Estimates for ideal, clean interfaces

| crystal | functional | remark | work of separation [J/m²] |
|---|---|---|---|
| film of hexagonal Nb3S4 (10-10) on tetragonal HfH2 (112) | ML-estimated r²SCAN+rVV10 | - | 2.54 |
| polar orthorhombic hafnia-type ZrO2 (100) with a Pt (001) overlayer | ML-estimated r²SCAN+rVV10 | this method failed a lab check: a work of adhesion's change between two substrates | 1.47 |